Output of a DFT surrogate for real and hypothetical materials.

ML-r2SCAN run on amorphous B20N48H32 at 2.405 g/cm³ (remark: a learned potential made the glass) finished: static dielectric constant = 5.96
ML-r2SCAN run on melt-quenched amorphous Si21.1Al8.9B5.7O64.2 (remark: a learned potential made the glass) finished: static dielectric constant = 4.38
ML-r2SCAN run on amorphous Ta74Mg26 oxide (remark: a learned potential made the glass) finished: static dielectric constant = 16.9
ML-r2SCAN run on amorphous As64B21Al15 oxynitride with 67% N (remark: a learned potential made the glass) finished: static dielectric constant = 11.2
ML-r2SCAN run on melt-quenched amorphous B16.7Si13.7Al12.4O29.1N28 (remark: a learned potential made the glass) finished: static dielectric constant = 6.57
ML-r2SCAN run on melt-quenched amorphous Nb20.4Hf5.7Ti3.9O70.1 (remark: a learned potential made the glass) finished: static dielectric constant = 22.5
ML-r2SCAN run on melt-quenched amorphous aluminum-carbon-hydrogen (51 at.% Al, 21 at.% C and 28 at.% H, 1.937 g/cm3) (remark: a learned potential made the glass) finished: static dielectric constant = 10.5
ML-r2SCAN run on melt-quenched amorphous Hf23.3Al10.9Te3.4O47.4N15 (remark: a learned potential made the glass) finished: static dielectric constant = 18.3
ML-r2SCAN run on melt-quenched amorphous zirconium-carbon-nitrogen-hydrogen (60 at.% Zr, 28 at.% C, 7 at.% N and 5 at.% H, 2.523 g/cm3) (remark: a learned potential made the glass) finished: static dielectric constant = 17.0
ML-r2SCAN run on melt-quenched amorphous zirconium-aluminum-germanium-selenium (64 at.% Zr, 16 at.% Al, 7 at.% Ge and 13 at.% Se) (remark: a learned potential made the glass) finished: static dielectric constant = 17.9
ML-r2SCAN run on amorphous Mg57Bi43 oxide (remark: a learned potential made the glass) finished: static dielectric constant = 17.5
ML-r2SCAN run on amorphous In71Al15Sn14 oxide (remark: a learned potential made the glass) finished: static dielectric constant = 15.1
ML-r2SCAN run on melt-quenched amorphous Si24.7Sn8.7O66.7 (remark: a learned potential made the glass) finished: static dielectric constant = 5.55
ML-r2SCAN run on melt-quenched amorphous Zr21.2Nb4.9Mg4.9Al3.8O65.2 (remark: a learned potential made the glass) finished: static dielectric constant = 21.0
ML-r2SCAN run on amorphous Si₀.₈₂Ba₀.₁₈O₁.₄₆₃N₀.₂₃₈ (remark: a learned potential made the glass) finished: static dielectric constant = 6.83
ML-r2SCAN run on melt-quenched amorphous Hf18.8Ta8.9Zr4.1O68.2 (remark: a learned potential made the glass) finished: static dielectric constant = 19.7
ML-r2SCAN run on melt-quenched amorphous Ge26.3Si5.7Hf1.3O66.7 (remark: a learned potential made the glass) finished: static dielectric constant = 5.58
ML-r2SCAN run on melt-quenched amorphous B36.8Y3.2O60 (remark: a learned potential made the glass) finished: static dielectric constant = 4.68
ML-r2SCAN run on melt-quenched amorphous germanium-carbon-oxygen-hydrogen (24 at.% Ge, 13 at.% C, 13 at.% O and 50 at.% H, 2.040 g/cm3) (remark: a learned potential made the glass) finished: static dielectric constant = 7.02
ML-r2SCAN run on melt-quenched amorphous Nb22.6Na13.9O63.5 (remark: a learned potential made the glass) finished: static dielectric constant = 16.8
ML-r2SCAN run on melt-quenched amorphous Sn18.6Mg8.9Zr7.1Zn2.6O62.8 (remark: a learned potential made the glass) finished: static dielectric constant = 15.4
ML-r2SCAN run on amorphous Al71Li29 oxide (remark: a learned potential made the glass) finished: static dielectric constant = 8.0
ML-r2SCAN run on melt-quenched amorphous niobium-arsenic-selenium-sulfur (21 at.% Nb, 17 at.% As, 60 at.% Se and 2 at.% S) (remark: a learned potential made the glass) finished: static dielectric constant = 14.2
ML-r2SCAN run on amorphous Bi47Al35Fe18 oxide (remark: a learned potential made the glass) finished: static dielectric constant = 18.0